A fitted model's guesses (not first-principles results).

Compound & Theory & Remark & Schottky barrier Φ$_{n}$ [eV] \\
\hline
FeAl/Ga$_{2}$AsSb(001) interface & ML-r2SCAN with HSE06 band edges & this method failed a lab check & 0.03 \\
RhTe/c-BN(110) interface & ML-r2SCAN with HSE06 band edges & this method failed a lab check & 2.98 \\
TiSb on ZnO(0001) & ML-r2SCAN with HSE06 band edges & this method failed a lab check & -0.86 \\
YGa$_{2}$/AlGaN$_{2}$(10$\bar{1}$0) interface & ML-r2SCAN with HSE06 band edges & this method failed a lab check & 1.74 \\
Pd5B2 on AlGaN2(10-10) & ML-r2SCAN with HSE06 band edges & this method failed a lab check & 1.85 \\
ScRh/O-terminated diamond(111) interface & ML-r2SCAN with HSE06 band edges & this method failed a lab check & 4.18 \\
YRh$_{5}$/Si(110) interface & ML-r2SCAN with HSE06 band edges & this method failed a lab check & 0.58 \\
LaIr$_{2}$/Ge(001) interface & ML-r2SCAN with HSE06 band edges & this method failed a lab check & 0.40 \\
HfPd$_{3}$/Cd$_{2}$SeTe(001) interface & ML-r2SCAN with HSE06 band edges & this method failed a lab check & 0.09 \\
Sn/diamond(111) interface & ML-r2SCAN with HSE06 band edges & this method failed a lab check & 4.16 \\
PtSn/c-BN(110) interface & ML-r2SCAN with HSE06 band edges & this method failed a lab check & 2.49 \\
ZrC on diamond(001) & ML-r2SCAN with HSE06 band edges & this method failed a lab check & 4.14 \\
VNi$_{2}$/Si(111) interface, with segregated Pt & ML-r2SCAN with HSE06 band edges & this method failed a lab check & 0.65 \\
Li/4H-SiC(000$\bar{1}$) interface & ML-r2SCAN with HSE06 band edges & this method failed a lab check & 2.36 \\
Ni$_{2}$Si/ZnO(000$\bar{1}$) interface & ML-r2SCAN with HSE06 band edges & this method failed a lab check & 0.09 \\
Ir$_{2}$Si/InAs(110) interface & ML-r2SCAN with HSE06 band edges & this method failed a lab check & -0.48 \\